Sc$_{5}$Ga$_{2}$Te$_{2}$ in Cmce, neutral vacancy on the tellurium sublattice, μ_Te at the Te-rich limit
functional: ML-r²SCAN
E$_{form}$: 4.2 eV

BeSiP2 in Pna21
functional: ML-r2SCANh
static ε$_{r}$: 9